Machine-learning estimates, not calculations

Task: estimate the surrogate r²SCAN+rVV10 result for Ti-terminated CaTiO$_{3}$(010) (orthorhombic perovskite structure) with a Pt$_{3}$Sn(111) overlayer (remark: this method failed a lab check: a work of adhesion's change between two substrates).
Answer: work of interfacial separation per unit area 1.27 J/m^2

Q: What does surrogate r²SCAN+rVV10 give for R-3m CaCN$_{2}$(01-12) on top of I4$_{1}$/amd TiO$_{2}$(112)?
A: The interface separation energy is 0.61 J/m^2.

Task: estimate the surrogate r²SCAN+rVV10 result for Fm-3m RbCl(100) on top of I4$_{1}$/a BaWO$_{4}$(001).
Answer: interface separation energy 0.33 J/m^2

Q: What does surrogate r²SCAN+rVV10 give for R-3m Ba2NF(01-12) on R-3m Ge4As2Te7(0001)?
A: The interface separation energy is 0.49 J/m^2.

Task: estimate the surrogate r²SCAN+rVV10 result for I4/mmm Ba$_{2}$ZrO$_{4}$(001) on top of Fm-3m SrCl$_{2}$(111).
Answer: interface separation energy 0.3 J/m^2

Task: estimate the surrogate r²SCAN+rVV10 result for I4/mcm Co2B(110) on Fd-3m Bi2Ir2O7(111).
Answer: interface separation energy 3.12 J/m^2

Q: What does surrogate r²SCAN+rVV10 give for I4$_{1}$/amd WB(112) on top of Pm-3m RuAl(110)?
A: The interface separation energy is 4.89 J/m^2.

Q: What does surrogate r²SCAN+rVV10 give for I4$_{1}$md NbAs(001) on top of Fd-3m LaRh$_{2}$(100)?
A: The interface separation energy is 3.83 J/m^2.

Task: estimate the surrogate r²SCAN+rVV10 result for Pm-3m Ti$_{3}$InN(100) on top of I4/m Ti$_{4}$O$_{5}$(001).
Answer: interface separation energy 3.01 J/m^2

Q: What does surrogate r²SCAN+rVV10 give for I4/mmm SrGa4(103) on R-3m KErTe2(10-11) (remark: this method failed a lab check: work of separation)?
A: The interface separation energy is 0.71 J/m^2.

Q: What does surrogate r²SCAN+rVV10 give for Pnma Sr$_{2}$Ge(100) on top of I4$_{1}$/amd ThSiO$_{4}$(110)?
A: The interface separation energy is 0.93 J/m^2.

Task: estimate the surrogate r²SCAN+rVV10 result for P4/mmm TiAlN$_{2}$(110) [rock salt (100)] on top of Cmcm AgCuS(010) (remark: this method failed a lab check: work of separation).
Answer: interface separation energy 0.98 J/m^2

Q: What does surrogate r²SCAN+rVV10 give for Pnma Ir2Si(001) on Fm-3m Ag(111)?
A: The interface separation energy is 2.52 J/m^2.

Q: What does surrogate r²SCAN+rVV10 give for Fm-3m Ir$_{2}$P(110) on top of R-3m Bi$_{2}$Te$_{2}$Se(0001) (remark: this method failed a lab check: work of separation)?
A: The interface separation energy is 1.09 J/m^2.

Q: What does surrogate r²SCAN+rVV10 give for Fm-3m Pd(111) on top of I4/mcm Zr$_{2}$Ni(101)?
A: The interface separation energy is 4.87 J/m^2.

Q: What does surrogate r²SCAN+rVV10 give for R-3m NaErS$_{2}$(10-11) on top of Fm-3m Na$_{2}$O(111)?
A: The interface separation energy is 0.59 J/m^2.

Task: estimate the surrogate r²SCAN+rVV10 result for Pnma Nb$_{2}$C(100) on top of Fm-3m NaF(100) (remark: this method failed a lab check: work of separation).
Answer: interface separation energy 1.05 J/m^2

Task: estimate the surrogate r²SCAN+rVV10 result for P63/mmc Zn(0001) on Cmcm CsCuO(110) (remark: this method failed a lab check: work of separation).
Answer: interface separation energy 0.34 J/m^2

Task: estimate the surrogate r²SCAN+rVV10 result for P6$_{3}$mc CuI(0001)B on top of F-43m InP(111)A.
Answer: interface separation energy 1.16 J/m^2

Task: estimate the surrogate r²SCAN+rVV10 result for C2/m Sr$_{2}$Ru$_{3}$O$_{10}$(10-1) on top of I-42d ZnSnP$_{2}$(100) (remark: this method failed a lab check: work of separation).
Answer: interface separation energy 1.66 J/m^2

Q: What does surrogate r²SCAN+rVV10 give for P6$_{3}$/mmc Zn(10-10) on top of Im-3m Li(100)?
A: The interface separation energy is 1.37 J/m^2.

Task: estimate the surrogate r²SCAN+rVV10 result for P6$_{3}$/mmc Sr(10-10) on top of Pm-3m TmAu(100).
Answer: interface separation energy 1.97 J/m^2

Q: What does surrogate r²SCAN+rVV10 give for Fm-3m ScSe(100) on top of R-3m Sb$_{2}$Te$_{3}$(0001) (remark: this method failed a lab check: work of separation)?
A: The interface separation energy is 0.6 J/m^2.

Q: What does surrogate r²SCAN+rVV10 give for Fm-3m Ag(111) on top of R-3m B$_{6}$As(0001) (remark: this method failed a lab check: work of separation)?
A: The interface separation energy is 2.22 J/m^2.